Properties predicted by machine learning for real and hypothetical materials (not first-principles results):

Within ML-r2SCAN, Zr8NiP2Pt (Cm) (remark: without LO-TO splitting) is found to have a highest optical phonon frequency at Γ of 301 cm^-1.

Within ML-r²SCAN+rVV10, melt-quenched amorphous Ag30Ge26Te31Se13 (remark: a learned potential made the glass) is found to have a Young's modulus of 35.3 GPa.

The (201) surface of Ni3ZnO4 (Cmmm) was studied in ML-r²SCAN+U, where its ionisation energy equals 5.02 eV.

MgLaCoPtAl4 (P21/m) was studied in ML-r2SCAN, where its heat of formation equals -0.64 eV/atom.